Machine-learning estimates, not calculations

Li2AgSb(100) grown on CdTe(100) by ML-estimated r2SCAN+rVV10 → separation work 1.2 J/m2
BeTe(110) grown on CuGaSe2(101) by ML-estimated r2SCAN+rVV10 → separation work 0.4 J/m2
SiB3(110) grown on LaScO3(001) by ML-estimated r2SCAN+rVV10 → separation work 2.2 J/m2
Hf5Ge3(10-10) grown on YScO3(100) by ML-estimated r2SCAN+rVV10 (remark: this method failed a lab check: work of separation) → separation work 2.5 J/m2
Nb2C(201) grown on WB2(10-12) by ML-estimated r2SCAN+rVV10 → separation work 5.1 J/m2
Cu3Sn(021) grown on AgInS2(110) by ML-estimated r2SCAN+rVV10 (remark: this method failed a lab check: work of separation) → separation work 1.2 J/m2
TiSb2(110) grown on SrPd2(111) by ML-estimated r2SCAN+rVV10 → separation work 2.4 J/m2
Pm-3m BaNbO3(100) on P6222 TaGe2(10-10) by ML-estimated r2SCAN+rVV10 → separation work 2 J/m2